Surrogate-model predictions

We ran estimated r2SCAN+rVV10 on V3B2 (100)/Li3NbO4 (100) (remark: this method failed a lab check: work of separation) and found that its work of separation W_sep is 2.1 J/m^2.
We ran estimated r2SCAN+rVV10 on Hf (0001)/YGa2 (0001) and found that its work of separation W_sep is 3.4 J/m^2.
When Mo(110) on HfSi2(101) (C49 structure) is calculated with estimated r2SCAN+rVV10 (remark: this method has passed no lab check, and failed one on pairs that react), the work of separation W_sep is 3.9 J/m^2.
When Ru7B3 (11-20)/LaMg3 (111) is calculated with estimated r2SCAN+rVV10, the work of separation W_sep is 3.8 J/m^2.
When ScAl3 (110)/YB2 (10-11) is calculated with estimated r2SCAN+rVV10, the work of separation W_sep is 2.3 J/m^2.
We ran estimated r2SCAN+rVV10 on InGaAs2 (100) [zincblende (110)]/Sr3GeO (100) and found that its work of separation W_sep is 1.2 J/m^2.
When ZrPtGe (001)/CeO2 (111) is calculated with estimated r2SCAN+rVV10 (remark: this method failed a lab check: work of separation), the work of separation W_sep is 2.2 J/m^2.
When ZnTiO3 (0001)/SrMg2As2 (0001) is calculated with estimated r2SCAN+rVV10, the work of separation W_sep is 1.5 J/m^2.